Calculated results with some random noise added

Si on Hf's site next to a vacancy of O in HfO2 (Pca21) was studied in approximate HSE06, where its (−/2−) defect level below the bottom of the conduction band equals 1.17 eV.
Within approximate HSE06, an O-site vacancy adjacent to La at the Al position in corundum (aluminum(III) oxide) is found to have a binding energy of the complex ((La_Al-V_O)^+ formed from La_Al^0 + V_O^+, positive = bound) of 1.69 eV.
C at the Si position adjacent to C at the N position in β-trisilicon tetranitride (P6_3/m) was studied in approximate HSE06, where its (−/3−) defect level above the top of the valence band equals 5.06 eV.
Co migration by the interstitial mechanism in ZrO2 (P21/c) (monoclinic, charge +3, unpaired electrons: 2) was studied in approximate r²SCAN (remark: If the spin changes on the way, to 4 unpaired electrons, the barrier in r2SCAN could be as low as 2.93 eV), where its (1 0 0) in-plane migration barrier equals 2.81 eV.
Within approximate HSE06, Be at the Si position adjacent to B at the C position in 4H-carborundum (remark: B_C–Be_Si can rearrange into a lower defect) is found to have a binding energy of the complex ((B_C-Be_Si)^2- formed from B_C^- + Be_Si^-, positive = bound) of -0.03 eV.
A native O interstitial adjacent to Si at the Ga position in monoclinic gallium sesquioxide was studied in approximate HSE06, where its binding energy of the complex ((Si_Ga-O_i)^- formed from Si_Ga^+ + O_i^2-, positive = bound) equals 0.21 eV.
Zn on Ga's site next to interstitial Li in zinc-blende GaAs (F-43m) was studied in approximate HSE06, where its binding energy of the complex (Fermi energy at mid-gap, positive = bound) equals 0.55 eV.
Within approximate HSE06, Bi on Si's site next to a vacancy of Si in diamond cubic Si (Fd-3m) is found to have a binding energy of the complex (Fermi energy at mid-gap, positive = bound) of 1.75 eV.